Source of all values: a machine-learned model estimating the named method's output, not calculations or measurements. Some random noise has been added.

Result for the nearest-neighbour pair of Ca occupying one Si site and Cr occupying one Si site in SiGe, ordered as zinc blende (the real alloy is random), surrogate HSE06 level, neutral binding energy (referenced to the two isolated neutral defects, positive if pairing is favoured): 1.1 eV.
Within surrogate HSE06, the total association energy (energy released when the vacancy and all dopants come together, all species neutral) for the vacancy-dopant cluster NTe2V in Si comes to about 8.11 eV.
With surrogate r2SCAN, the solute segregation energy (energy with the dopant at its preferred interface site less that with it in the semiconductor) for an interface between ZrSi and Ge(001) containing one Ru atom in an interstitial position (remark: an idealized interface) is about -3.1 eV.
The surrogate HSE06 functional places the neutral-pair binding energy (positive when the pair is more stable than its separate neutral parts) for Cr on the Si sublattice and a single Al interstitial in adjacent positions in the SiGe lattice at 2.11 eV.
If surrogate r2SCAN+rVV10 is used for rock salt-type TiN(001) coated with Rh(111), with a sheet density of 3.4e14 Zr atoms per cm² at the boundary (remark: this method has passed no lab check, and failed one on pairs that react), the resulting film-substrate work of separation (including relaxation, with the impurity remaining on the surface where it is more stable) is 2.86 J/m2.
For reference, the surrogate HSE06 defect-defect binding energy for a complex of a single F atom replacing O and an extra B atom between lattice sites at nearest-neighbour separation in SnO (remark: all defects neutral) is -0.3 eV.
